# Machine-learning estimates for possibly hypothetical materials (not calculations)

ML-r²SCAN+rVV10 shifted to the HSE06 gap predicts that In3AsO3 (Cm) has a photon energy at which the direct absorption coefficient reaches 1 μm⁻¹ of 1.10 eV.
ML-r2SCAN meta-GGA gives monoclinic PuSeO4 (Pm, monoclinic) (for T = 300 K) a κL of 2.63 W/(m·K).
ML-r²SCAN+rVV10 predicts that orthorhombic Ra2SrCl6 (Immm, orthorhombic) has an electron mass parallel to the c-axis of 0.46 m0.
ML-r2SCAN meta-GGA predicts that HfTa2InSb2Rh3 (P21) has a vt of 2.46 km/s.
ML-r²SCAN shifted to the HSE06 gap gives AgCu2F8 (P21/c) a 589 nm birefringence of 0.61.
ML-r2SCAN meta-GGA predicts that BaMn2AsP (I4mm) has a vib. free energy (200 K) of 5.1 meV/atom.
ML-r²SCAN+rVV10 gives monoclinic TiMn3RuP4 (C2/m, monoclinic) a magnetic energy difference ΔE = E_other − EFM (lowest-energy other order) of -38 meV per magnetic atom.
ML-r2SCAN meta-GGA gives TaNi6Be (Fm-3m) a bulk modulus of elasticity of 227 GPa.